ML-DFT (r2SCAN) gives LaMgSc2Al2 (#164) a real part of the relative permittivity at 633 nm of -2.2. ML-DFT (r2SCAN) predicts that SrAu2 (#141) has a real part of the relative permittivity at 633 nm of -0.8. ML-DFT (r2SCAN) gives Y2Fe2C2H (#47) a real part of the relative permittivity at 633 nm of 3.9. ML-DFT (r2SCAN) gives Mg5Ni6Sn (#65) a real part of the relative permittivity at 633 nm of -4.5.